These calculated values have been blurred a little, so none is exact

compound & space group & case & method & remark & (+/0) level relative to the valence band maximum [eV] \\
\hline
monoclinic hafnia & P21/c & Sc–Si defect pair (Sc_Hf–Si_Hf) & approximate hybrid DFT (HSE06) & the host may rearrange around Sc_Hf–Si_Hf(+1) & 0.29 \\